About these data: all values are estimated by a machine-learned model of the named method and are neither calculated nor measured. Some random noise has been added.

ML-estimated HSE06 puts the binding energy Eb for neutral pair from neutral constituents (> 0 is attractive) for Zr in an interstitial position paired with interstitial Zn in ZnSe at 0.8 eV.
For interstitial C next to interstitial Li in cubic BAs (F-43m), we find the ML-estimated HSE06 binding energy E_b (energy released on pairing) for neutral pair from neutral constituents to be 1.0 eV.
We consider the (Ga_Be + Va_Be) complex in wurtzite beryllium oxide, for which the ML-estimated HSE06 pairing energy for neutral defects (positive if bound) is 6.96 eV.
At the ML-estimated HSE06 level, the E<sub>bind</sub> (neutral defects, > 0 is attractive) for the Ti<sub>i</sub>–W<sub>i</sub> complex in 3C-SiC (F-43m) is 3.1 eV.
ML-estimated HSE06 puts the pair stabilization energy (energy saved by combining two neutral defects into a neutral complex) for Co at a site normally held by Mo directly beside an added Zr atom on top of the layer in monolayer MoSe₂ at 3.4 eV.
Note that the ML-estimated HSE06 binding energy (positive = bound) for neutral defects for N on O's site next to interstitial Ru in alpha-SnO (P4/nmm) is 1.1 eV.
The predicted binding energy (positive if they attract) (between neutral defects) for the Fe_Zr–Fe_i pair in monoclinic O2Zr (P21/c), using ML-estimated HSE06, is 5.39 eV.
The E_bind (neutral pair from neutral constituents, positive means attraction) that ML-estimated HSE06 assigns to Zn incorporated on the Mo sublattice complexed with Zn incorporated on the Mo sublattice in 2H-molybdenum disulphide (P6_3/mmc, no. 194) is about 0.4 eV.
For the binding energy (neutral pair relative to its separate neutral parts, positive if bound) of a complex of substitutional Ge on the Te site and an extra Cr atom on the monolayer at nearest-neighbour separation in monolayer MoTe₂, ML-estimated HSE06 yields 1.72 eV.
